MgPd2Zn3 in C2/m was studied in ML-DFT (r2SCAN), where its electronic density of states N(EF) with SO coupling equals 0.28 per eV per atom.

Within ML-r²SCAN with HSE06's shift, Si:H glass (78 at.% Si and 22 at.% H, 2.246 g/cm3) (remark: a learned potential made the glass; this method failed a lab check) is found to have an optical constant n at 633 nm of 3.9.

MnAg2P2O7 in P21/c was studied in ML-r²SCAN+U, where its B equals 78 GPa.

Within ML-DFT (r2SCAN), Ga2PtCoLa in P4/nmm is found to have an interband contribution to ε2 at 1 eV of 40.

Within ML-DFT (r2SCAN), the (11-1) surface of CaZnHf2O6 in C2/c is found to have a tensile surface stress τ averaged over in-plane directions of 0.2 N/m.

Within ML-DFT (r2SCAN), K4Li3ScF16 in P3 (at 300 K) is found to have a four-phonon share of heat-carrying phonon scattering in per cent of 17.

Pd3Zr3Mg2 in P63/mcm was studied in ML-DFT (r2SCAN), where its lowest plasmon energy equals 12 eV.

Within ML-DFT (r2SCAN), Cu8Y2Te7O in I-42m (at 300 K) is found to have a median phonon scattering time for heat-carrying modes of 7 ps.

Within ML-r²SCAN+rVV10, C12H18O2S in P-1 is found to have a longitudinal sound velocity of 3.8 km s⁻¹.

Sn2InSe3 in Immm was studied in ML-r²SCAN+rVV10, where its shear wave velocity equals 2.0 km s⁻¹.

Within ML-r²SCAN shifted to the HSE06 gap, CaSr2BN3 in P4/mmm is found to have a direct-transition absorption coefficient α(589 nm) of 1 per μm.

S32H16I2N8Hf in P-1 was studied in ML-r²SCAN with spin–orbit coupling, where its SOC-corrected r2SCAN band gap equals 1.9 eV.

Nb5HfB4 in C2/m was studied in ML-DFT (r2SCAN), where its reflectance (λ = 633 nm) equals 53 %.

Within ML-DFT (r2SCAN), Nb2Ga6BW3C13 in Cmcm is found to have a reflectance (λ = 450 nm) of 42 %.

SrHBr (001)/BaO (100) was studied in ML-r²SCAN+rVV10 with HSE06 band edges, where its conduction band offset Ec(SrHBr) − Ec(BaO) equals -1.4 eV.

Within ML-DFT (r2SCAN), RbBF4 in Pnma is found to have a lateral contraction ratio ν of 0.33.